1. In0.6875Al0.3125P0.875Sb0.125/In0.6875Al0.3125As0.625P0.375 on InP(110): ML-HSE06 + SOC (remark: this method failed a lab check) conduction band offset ΔEc (positive if lower in In₀.₆₈₇₅Al₀.₃₁₂₅P₀.₈₇₅Sb₀.₁₂₅) -0.14 eV
2. Cs₃VMo₂(SO₄)₆ (P1̄), vanadium vacancy migration, ion charge: 2, path: the easiest: ML-r2SCAN+U on a learned potential's paths activation energy for migration 2.05 eV